Estimates, from a fitted model

Columns: ML-estimated melting point [K]; ML-estimated volume per atom [Å³]; ML-estimated formation enthalpy [eV/atom]
BaMnGa2ICl9 = 634, 29.5, -1.7
CeAgSn (P63mc) = 1418, 25.6, -0.59
BaCdSiS4 = 1387, 25.3, -1.4
NiCd3F8 = 1289, 12.67, -2.4
La3Er = 1259, 35.0, -0.06
Li3Pt = 1065, 13.97, -0.41
NdSr = 1111, 43.7, -0.02
VCd2AsO6 = 1325, 13.20, -1.8
OSn3 = 716, 22.8, -0.61
As2O8RbSb = 1253, 15.38, -1.6
KNdO2 (R-3c) = 2083, 17.60, -2.9
K2MnGeO4 = 1337, 16.22, -2.1
In1.98Sc0.02O3 = 2124, 12.84, -1.9
Na8ZrO6 = 1468, 13.75, -2.1
Pr0.96La0.04B3O6 = 1530, 10.38, -3.1
KSrF3 = 1372, 18.83, -3.7
Zn2Mg3H10 = 667, 9.37, -0.13
Nb2S = 2034, 17.16, -0.75
Mg2TiSiGe = 1499, 17.90, -0.42
GdO (P-6m2) = 2819, 14.78, -3.1
SBr4O = 266, 29.9, -0.36
CaZn = 930, 26.4, -0.24
I5Pb2Rb = 708, 40.7, -0.9
Cs2TeF6 = 792, 20.7, -2.6